Rough figures, taken from calculations and perturbed at random

## monoclinic HfO2, Hf monovacancy next to Sn at a site normally held by Hf
approximate HSE06 results
remark: the host may rearrange around Sn_Hf–v_Hf(0); Sn_Hf–v_Hf can rearrange into a lower defect; v_Hf(+1) can rearrange into a lower defect; the host may rearrange around v_Hf(+1); a lower state of v_Hf(+1) may be missing
binding energy (Fermi level at the host's own trapped hole's level): -1.16 eV